Learned estimates of DFT results for known or invented materials (not calculations).

| Compound | Symmetry | Theory | Effective mass of holes [m₀] |
|---|---|---|---|
| KNaYPuSe4 | P2/m | ML-r2SCAN+rVV10 | 1.9 |